Machine-learned estimates follow: all values approximate what the named method would give, and none is a calculation or measurement. Some random noise has been added.

According to ML-predicted HSE06, the total cluster binding energy for a vacancy with four As on neighbouring lattice sites in diamond-cubic germanium (remark: all defects neutral) equals about 6.2 eV.
The table lists the ML-predicted HSE06 Eb (neutral defects, positive = bound) for Cr in an interstitial position next to Fe in an interstitial position in cuprite (Cu₂O) as about 3.17 eV.
Turning to Ta₂B on Si(001) with S on the Si sublattice at the interface (remark: an idealized interface), the ML-predicted r2SCAN segregation energy (energy change on moving the dopant from inside the semiconductor to its most stable interface site) amounts to -2.44 eV.
In ML-predicted HSE06, the sequential binding energy (energy with which the preformed neutral cluster holds one further neutral interstitial) associated with the dopant-decorated vacancy C4V in diamond cubic Si (Fd-3m) after capturing one Pd atom in an interstitial position is 2.0 eV.
ML-predicted r2SCAN | Al(001) bonded to C49-structured HfSi₂(111) with 7.9 F atoms per square nanometre in between (remark: not checked against measurements) | relaxed interfacial work of separation | about 0.78 J/m²
With ML-predicted HSE06, the E_b for neutral pair from neutral constituents (> 0 is attractive) for the C_Be-Fe_i complex in wurtzite beryllium oxide is 2.4 eV.
Here the pair binding energy for neutral defects (positive if bound) for a complex of a calcium substitutional on germanium and a hafnium substitutional on silicon in zinc-blende Si₀.₅Ge₀.₅ (F4̄3m, #216, alloy in an ordered configuration) is given by ML-predicted HSE06 as 2.6 eV.
If you need the binding energy of the complex (neutral pair from neutral constituents, > 0 is attractive) for the C-Fe pair (CGe–FeGe) in zinc blende Si0.5Ge0.5 (an ordered alloy), ML-predicted HSE06 gives 0.2 eV.
Our ML-predicted HSE06 estimate of the neutral-interstitial binding energy for the defect in diamond-cubic Ge made by adding an extra Ti atom between lattice sites to a monovacancy with four C substituted in its first shell is 5.2 eV.
Next is an extra Zn atom on the monolayer and P at a site normally held by W in adjacent positions in the WS₂ monolayer lattice, where ML-predicted HSE06 puts the association energy (energy released on pairing, with all species neutral) at about 3.70 eV.
Turning to a Re–Nb defect pair (Re_B–Nb_i) in zinc blende boron arsenide, the ML-predicted HSE06 E_b (isolated defects minus complex) for neutral pair from neutral constituents amounts to about 1.0 eV.
In the ML-predicted HSE06 description of the Al4V cluster in diamond cubic Si (Fd-3m) after capturing interstitial Au (remark: all defects neutral), the interstitial trapping energy is 4.2 eV.
Within ML-predicted r2SCAN, the segregation energy per dopant atom for a single Fe interstitial at the junction of Hf₅Si₃ and Ge(001) (remark: an idealized interface) comes to about -2.4 eV.
For the work of separation for Cr(110) on Zr-terminated orthorhombic perovskite-structured SrZrO₃(101) with 1.0e15 atoms/cm² of O where the two meet (remark: not checked against measurements), the ML-predicted r2SCAN value is 0.85 J/m².
Applied to the NiAl(110)-on-rutile-structured MgF₂(110) interface carrying 1.3e15 atoms/cm² of H (remark: not checked against measurements), ML-predicted r2SCAN gives the relaxed separation work (lower of the values for leaving the impurity on the film or on the substrate) as 0.1 J/m².
